Machine-learning estimates (not first-principles results):

With ML-r2SCAN with HSE06's shift, we obtain for amorphous Ge–As–Se (32 at.% Ge, 39 at.% As and 29 at.% Se) (remark: a learned potential made the glass; this method failed a lab check) an estimated optical band gap (Tauc) of 0.83 eV.

With ML-r2SCAN+rVV10, we obtain for amorphous Ta-Al-O-N (cation ratio Ta:Al = 55:45, N/(N+O) = 0.13) (remark: a learned potential made the glass) a density of 6.47 g/cm³.